Estimated by a model fitted to DFT

Compound, Method, Remark, W_sep [J m-2]
trigonal Si3N4(10-10)/BaB2Se6(001) interface, ML-predicted r2SCAN+rVV10, -, 0.72
Gd2BiO2(001)/Sb2Se3(100) interface, ML-predicted r2SCAN+rVV10, this method failed a lab check: work of separation, 2
Sc(0001)/Mo-terminated SrMoO3(001) (cubic perovskite type), ML-predicted r2SCAN+rVV10, "this method has passed no lab check, and failed one on pairs that react", 3.42
K3P(10-10)/BaMg2Bi2(0001) interface, ML-predicted r2SCAN+rVV10, -, 0.68
Sc(0001) on Hf-ended SrHfO3(101) (orthorhombic perovskite structure), ML-predicted r2SCAN+rVV10, this method failed a lab check: a work of adhesion's change between two substrates, 1.95
CrB(111)/Fe2B(101) interface, ML-predicted r2SCAN+rVV10, -, 5.99
SrAs(10-10)/BaO2(110) interface, ML-predicted r2SCAN+rVV10, -, 0.68
TiTc(111)/Li3P(10-10) interface, ML-predicted r2SCAN+rVV10, this method failed a lab check: work of separation, 2.38